Every entry in this file is a machine-learned estimate of what the listed functional would return, not a calculated or measured result. Some random noise has been added.

The work of separation (relaxed separated slabs minus the joined interface, per unit area, with the impurity on its preferred side) that estimated DFT (r2SCAN) assigns to the Ti(0001)/ZnF2(100) boundary decorated with 2.7 atoms of fluorine per square nanometre (remark: not checked against measurements) is 2.4 J/m2.
Going by estimated r2SCAN+rVV10, the work of separation after relaxation for the Rh(001)/IrO2(100) junction incorporating 13.0 atoms/nm² of oxygen (remark: this method has passed no lab check, and failed one on pairs that react) should be 2.23 J/m2.
Our estimated r2SCAN+rVV10 estimate of the work of separation for Ir(001)/ZrSiO4(100) with 12.6 atoms of oxygen per square nanometre between film and substrate (remark: this method failed a lab check: a work of adhesion's change between two substrates) is about 0.6 J/m2.
What does estimated DFT (r2SCAN) give for the relaxed work of separation (impurity left on the energetically preferred surface) of Co(0001) in contact with Al-ended Ti2AlN(0001) across an interface containing aluminum at an areal density of 7.3 nm^-2 (remark: not checked against measurements)? about 1.9 J/m2.
Estimated relaxed separation energy per unit area for the Al3Sc(111)/NbB(010) interface after the addition of magnesium impurities at 8.0e14 cm⁻² (remark: not checked against measurements) (estimated DFT (r2SCAN)): 1.6 J/m2.
Density functional theory with estimated DFT (r2SCAN) puts the relaxed separation energy per unit area for Ni(001)/Y2SiO5(-111) with an amount of chromium equivalent to 1/4 ML between film and substrate (remark: not checked against measurements) at 1.20 J/m2.
Next is the Au(111)/VB(101) junction incorporating sulfur at 11.8 atoms per nm² (remark: this method has passed no lab check, and failed one on pairs that react), where estimated r2SCAN+rVV10 puts the relaxed interfacial work of separation at 0.61 J/m2.
As for the interface between In(101) and Nb-ended Nb2AlC(0001) containing boron at a coverage of 0.50 ML (remark: not checked against measurements), the relaxed separation energy per unit area with estimated DFT (r2SCAN) comes out at 2.5 J/m2.
The table lists the estimated DFT (r2SCAN) relaxed interfacial work of separation for W2C(101) coated with Ag(111), with nitrogen at an areal density of 10.6 nm^-2 at the boundary (remark: not checked against measurements) as 0.7 J/m2.
Note that the estimated r2SCAN+rVV10 interfacial work of separation (both surfaces relaxed, impurity retained by the one that binds it more strongly) for Pd(111) in contact with Si2N2O(110) across an interface containing oxygen impurities at 1.1e15 cm⁻² (remark: this method failed its lab check) is 1.9 J/m2.
The value we adopt for the estimated DFT (r2SCAN) relaxed separation energy per unit area of WSi-ended W5Si3(110) coated with CoAl(110), with 9.0 atoms/nm² of boron at the boundary (remark: not checked against measurements) is about 3.4 J/m2.
In the case of Au(111) deposited over an amount of chromium equivalent to 0.62 ML on TaSi2(11-21) (remark: this method has passed no lab check, and failed one on pairs that react), the work of separation after relaxation from estimated r2SCAN+rVV10 is 3.4 J/m2.
The work of adhesion (energy per area to part the interface into relaxed surfaces, leaving the impurity where the energy is lower) that estimated r2SCAN+rVV10 assigns to an interface holding 1/2 ML of sulfur between Ag(111) and IrO2(100) (remark: this method has passed no lab check, and failed one on pairs that react) is 1.49 J/m2.
